# Output of a DFT surrogate for known or invented materials (not simulated directly)

ML-DFT-r2SCAN run on RbCd(CO2)3 (R-3, rhombohedral) (remark: without LO-TO splitting) finished: top optical phonon = 1611 cm-1
ML-r2SCAN+rVV10 run on SmAgSe2 (P-421m, tetragonal) (remark: without LO-TO splitting) finished: top optical phonon = 189 cm-1
ML-DFT-r2SCAN run on CaSnGeF10 (P21/c, monoclinic) (remark: without LO-TO splitting) finished: top optical phonon = 691 cm-1
ML-DFT-r2SCAN run on ZnAl4As4S (R3m, rhombohedral) (remark: without LO-TO splitting) finished: top optical phonon = 423 cm-1